Machine-learning estimates, not calculations

| Compound | Symmetry | System | Functional | Migration barrier [eV] |
|---|---|---|---|---|
| α-quartz germanium dioxide | - | C_{i} diffusion, 2- charge state | estimated r2SCAN | 1.77 |
| corundum alumina | - | Cu_{i} diffusion, neutral charge state | ML-predicted HSE06 | 1.5 |
| Cu2O | Pn-3m | Ge migration by the interstitial mechanism, cuprite, charge +2 | surrogate r2SCAN | 0.67 |
| garnet YAG | - | interstitial vanadium diffusion, 2+ charge state | ML-predicted r2SCAN | 1.22 |
| ZnSe | F-43m | La migration by the vacancy mechanism, zinc-blende, on Zn's site, paired with a vacancy of Zn, charge -1 | ML-estimated r2SCAN | 1.8 |
| zinc-blende cadmium telluride | - | W_{i} diffusion, 1+ charge state | ML-r2SCAN | 0.85 |
| wurtzite aluminum nitride | - | Ru_{i} diffusion, 4+ charge state | estimated HSE06 | 2.6 |
| rhombohedral yttrium oxyfluoride | - | diffusion of the Ta_{Y}-Vac_{Y} complex, 1- charge state | ML-HSE06 | 3.41 |
| BeO | P63mc | Bi migration by the interstitial mechanism, wurtzite, charge +1 | ML-predicted r2SCAN | 1.52 |
| ordered zinc-blende As2GaIn | - | Ni_{i} diffusion, 2+ charge state | surrogate HSE06 | 0.6 |
| fluorite-type calcium fluoride | - | Cr_{i} diffusion, 3+ charge state | ML-estimated r2SCAN | 2.36 |
| tetragonal zirconia | - | In_{i} diffusion, 1+ charge state | surrogate r2SCAN | 1.4 |
| orthorhombic yttrium fluoride | - | Hf_{i} diffusion, neutral charge state | ML-r2SCAN | 1.25 |
| diamond-cubic carbon | - | As_{i} diffusion, 1- charge state | ML-r2SCAN | 5.13 |
| MgO | Fm-3m | Na migration by the interstitial mechanism, rock-salt, charge +1 | surrogate HSE06 | 1.01 |
| orthorhombic disilicon dinitride oxide | - | Zn_{i} diffusion, 1+ charge state | surrogate r2SCAN | 0.46 |